Compound; Space group; Theory; Elastic constant C66 [GPa]
Hf2MnPd; P4/mmm; ML-r²SCAN; 59.2
Sr2Co2GaN; Immm; ML-r²SCAN; 36.5
Y6Si6Ir2Rh; C2/m; ML-r²SCAN; 83.2
GaZn2CuSe4; I-42m; ML-r²SCAN; 44.5
In6RhSc; P4/mmm; ML-r²SCAN; 28.2
Ag3Mg; C2/m; ML-r²SCAN; 41.2
Nb5YSrB15; P4/mmm; ML-r²SCAN; 190.7
Pt4MnSc; P4/mmm; ML-r²SCAN; 96.1
CdScLa; I4/mmm; ML-r2SCAN+rVV10; 37.1
BaMg2InSi; P4/mmm; ML-r²SCAN; 31.3
Mo7CuCoAl; P4/mmm; ML-r²SCAN; 90.7
Ru2LaSrGe2; P4mm; ML-r²SCAN; 77.5